Machine-learning estimates, not calculations

[estimated r²SCAN+rVV10] Cr2O3(10-11) deposited on BaTiF6(01-12): work per unit area to separate the interface into two free surfaces = 0.89 J/m²
[estimated r²SCAN+rVV10] Ta(110) deposited on triclinic HfZrO4(001) [baddeleyite (001)] (remark: this method failed a lab check: work of separation): work per unit area to separate the interface into two free surfaces = 2.57 J/m²
[estimated r²SCAN+rVV10] NbGe2(10-11) deposited on LaPt2(111): work per unit area to separate the interface into two free surfaces = 2.85 J/m²
[estimated r²SCAN+rVV10] Zn(0001) deposited on ZrTe(10-11): work per unit area to separate the interface into two free surfaces = 1.81 J/m²
[estimated r²SCAN+rVV10] Pnma YScO3(110) on P63mc GaN(0001)A: work per unit area to separate the interface into two free surfaces = 1.88 J/m²
[estimated r²SCAN+rVV10] NbAs(103) deposited on AlWO4(20-1) (remark: this method failed a lab check: work of separation): work per unit area to separate the interface into two free surfaces = 0.64 J/m²
[estimated r²SCAN+rVV10] Ti3AlN(110) deposited on Cu2GeTe3(010): work per unit area to separate the interface into two free surfaces = 3.12 J/m²
[estimated r²SCAN+rVV10] MoSe2(0001) deposited on GdScO3(110): work per unit area to separate the interface into two free surfaces = 0.38 J/m²
[estimated r²SCAN+rVV10] Ta4N5(001) deposited on Sr4As2O(001) (remark: this method failed a lab check: work of separation): work per unit area to separate the interface into two free surfaces = 1.55 J/m²
[estimated r²SCAN+rVV10] SiO2(100) (P43212) deposited on Ge4As2Te7(0001): work per unit area to separate the interface into two free surfaces = 0.76 J/m²
[estimated r²SCAN+rVV10] I4/mmm Pt2Si(101) on C2/m CoGe(110): work per unit area to separate the interface into two free surfaces = 2.86 J/m²
[estimated r²SCAN+rVV10] Fm-3m Cu(111) on Pnma GaO2H(100) (remark: this method failed a lab check: work of separation): work per unit area to separate the interface into two free surfaces = 0.62 J/m²
[estimated r²SCAN+rVV10] P6222 NbGe2(0001) on Fm-3m PbSe(111) (remark: this method failed a lab check: work of separation): work per unit area to separate the interface into two free surfaces = 1 J/m²
[estimated r²SCAN+rVV10] Ta2GaC(0001) deposited on HfTe5(010): work per unit area to separate the interface into two free surfaces = 1.93 J/m²
[estimated r²SCAN+rVV10] HfGe2(010) deposited on Nb2GaC(0001): work per unit area to separate the interface into two free surfaces = 4.5 J/m²
[estimated r²SCAN+rVV10] Al(100) deposited on NaScO2(10-14) (remark: this method failed a lab check: work of separation): work per unit area to separate the interface into two free surfaces = 0.68 J/m²
[estimated r²SCAN+rVV10] Ba2PCl(0001) deposited on AlAs(111)A: work per unit area to separate the interface into two free surfaces = 0.71 J/m²
[estimated r²SCAN+rVV10] RhSi(100) deposited on NbIr(100): work per unit area to separate the interface into two free surfaces = 3.96 J/m²
[estimated r²SCAN+rVV10] LaSn3(111) deposited on V3Ge(111): work per unit area to separate the interface into two free surfaces = 2.89 J/m²
[estimated r²SCAN+rVV10] P63/mmc Os(0001) on Fm-3m Co(111): work per unit area to separate the interface into two free surfaces = 5.09 J/m²
[estimated r²SCAN+rVV10] CaTi2O4(001) deposited on cubic TaN(100): work per unit area to separate the interface into two free surfaces = 1.92 J/m²
[estimated r²SCAN+rVV10] Ti9Se2(010) deposited on Nb2Se(001): work per unit area to separate the interface into two free surfaces = 1.79 J/m²
[estimated r²SCAN+rVV10] Au(001)/MoO2(100) interface (remark: this method has passed no lab check, and failed one on pairs that react): reversible work per unit area to separate the interface into two free surfaces = 1.15 J/m²
[estimated r²SCAN+rVV10] I41md TaAs(001) on Pm-3n V3Sn(100): work per unit area to separate the interface into two free surfaces = 4.75 J/m²
[estimated r²SCAN+rVV10] Pt3Sn(111)/N-terminated Ta2N(11−21) interface (remark: this method has passed no lab check, and failed one on pairs that react): reversible work per unit area to separate the interface into two free surfaces = 2.26 J/m²
[estimated r²SCAN+rVV10] Pmn21 Cu2ZnSiS4(010) on P-3m1 BaMg2Bi2(10-11): work per unit area to separate the interface into two free surfaces = 0.47 J/m²
[estimated r²SCAN+rVV10] NbB2(10-11) deposited on cubic CdSe(110) (remark: this method failed a lab check: work of separation): work per unit area to separate the interface into two free surfaces = 0.93 J/m²
[estimated r²SCAN+rVV10] BaNb4O6(001) deposited on Na(110): work per unit area to separate the interface into two free surfaces = 1.16 J/m²
[estimated r²SCAN+rVV10] V3S(110) deposited on Ti3AlN(100): work per unit area to separate the interface into two free surfaces = 3 J/m²
[estimated r²SCAN+rVV10] CrSBr(001) deposited on KBiS2(11-20): work per unit area to separate the interface into two free surfaces = 0.26 J/m²
[estimated r²SCAN+rVV10] Cr(111) deposited on CoSi2(111): work per unit area to separate the interface into two free surfaces = 3.66 J/m²
[estimated r²SCAN+rVV10] I4/m Nb5Se4(100) on F-43m BAs(110) (remark: this method failed a lab check: work of separation): work per unit area to separate the interface into two free surfaces = 1.09 J/m²